Values estimated by a neural network for known or invented materials (not first-principles results):

We ran ML-r2SCAN on Al3BAs4O12 (space group Fmm2) and found that its mean lattice thermal conductivity with one isotope of each element at 300 K by the Boltzmann equation in r2SCAN is 5.9 W/(m K).
When Zn4OBr6 (space group P63mc) (at 300 K) is calculated with ML-r2SCAN, the isotopically pure lattice thermal conductivity is 0.97 W/(m K).
We ran ML-r2SCAN on BaYbCuO2(BO3) (space group P4bm) (at 300 K) and found that its isotopically pure lattice thermal conductivity is 3.13 W/(m K).
When Be2(BO3)F (space group R32) (temperature: 300 K) is calculated with ML-r2SCAN, the isotopically pure lattice thermal conductivity is 8.8 W/(m K).
When Li4Nd6Ge5I8Cl6 (space group C2/c) is calculated with ML-r²SCAN+rVV10, the mean lattice thermal conductivity with one isotope of each element at 300 K by the Boltzmann equation in r2SCAN is 1.05 W/(m K).
When KMgPO4 (space group Cmce) (at 300 K) is calculated with ML-r2SCAN, the isotopically pure lattice thermal conductivity is 2.11 W/(m K).
We ran ML-r²SCAN+rVV10 on Cs7HgBi7SeS14 (space group R-3) and found that its mean lattice thermal conductivity with one isotope of each element at 300 K by the Boltzmann equation in r2SCAN is 0.55 W/(m K).
When K4AgAuP2 (space group C2/m) is calculated with ML-r²SCAN+rVV10, the mean lattice thermal conductivity with one isotope of each element at 300 K by the Boltzmann equation in r2SCAN is 1.36 W/(m K).
When Ba2CaC6O6N6 (space group R-3) (temperature: 300 K) is calculated with ML-r2SCAN, the isotopically pure lattice thermal conductivity is 2.44 W/(m K).
We ran ML-r2SCAN on Ag2In2SeS3 (space group C2) (at 300 K) and found that its isotopically pure lattice thermal conductivity is 0.63 W/(m K).
We ran ML-r2SCAN on SnP2H10C10O10 (space group P21/c) (temperature: 300 K) and found that its isotopically pure lattice thermal conductivity is 0.91 W/(m K).
When CaCdZn2Te4 (space group I-42m) is calculated with ML-r²SCAN+rVV10, the mean lattice thermal conductivity with one isotope of each element at 300 K by the Boltzmann equation in r2SCAN is 1.64 W/(m K).
We ran ML-r2SCAN on Ge3Sb4O12 (space group I-43d) (at 300 K) and found that its isotopically pure lattice thermal conductivity is 2.61 W/(m K).
When Ag2SiP2 (space group I-42d) is calculated with ML-r2SCAN, the mean lattice thermal conductivity with one isotope of each element at 300 K by the Boltzmann equation in r2SCAN is 1.02 W/(m K).
When Mg2TiO4 (space group P-3) (temperature: 300 K) is calculated with ML-r²SCAN+U, the isotopically pure lattice thermal conductivity is 9.9 W/(m K).
We ran ML-r2SCAN on BaCu2SnSe4 (space group P3121) and found that its mean lattice thermal conductivity with one isotope of each element at 300 K by the Boltzmann equation in r2SCAN is 1.37 W/(m K).
When Rb2CoO3 (space group Cmce) (at 300 K) is calculated with ML-r²SCAN+U, the isotopically pure lattice thermal conductivity is 1.41 W/(m K).
We ran ML-r2SCAN on Ge3(PO4)F3 (space group R3) (temperature: 300 K) and found that its isotopically pure lattice thermal conductivity is 0.95 W/(m K).
When ZnCoGaO4 (space group Imma) (temperature: 300 K) is calculated with ML-r²SCAN+U, the isotopically pure lattice thermal conductivity is 36 W/(m K).
We ran ML-r2SCAN on MgSr7O8 (space group P3m1) (temperature: 300) and found that its mean lattice thermal conductivity with one isotope of each element at 300 K by the Boltzmann equation in r2SCAN is 4.3 W/(m K).
When Sc2SeS2 (space group Immm) (temperature: 300 K) is calculated with ML-r²SCAN+rVV10, the isotopically pure lattice thermal conductivity is 10.2 W/(m K).
We ran ML-r²SCAN+U on LiNiF3 (space group Pnma) (temperature: 300 K) and found that its isotopically pure lattice thermal conductivity is 4.1 W/(m K).
When Sr2GaSnP (space group P21/m) is calculated with ML-r2SCAN, the mean lattice thermal conductivity with one isotope of each element at 300 K by the Boltzmann equation in r2SCAN is 2.15 W/(m K).
We ran ML-r2SCAN on half-Heusler YPtSb (temperature: 300 K) and found that its isotopically pure lattice thermal conductivity is 4.7 W/(m K).